ML estimates for known or invented materials.

ML-r²SCAN run on GaInMgScY in F4̄3m finished: formation energy = -0.4 eV/atom